Surrogate-model predictions

Q: What does surrogate HSE06 give for the As_Ge-C_Ge pair in rutile GeO2 (space group P42/mnm) (remark: shallow levels aren't counted)?
A: The ε(+1/-1) above the valence band maximum is 3.3 eV.

Q: What does ML-HSE06 give for a nearest-neighbor pair of a S_O substitution and Mo substituting for Ga in β-Ga2O3 (space group C2/m) (remark: shallow levels aren't counted)?
A: The +6/+5 charge-state transition energy above the VBM is 0.48 eV.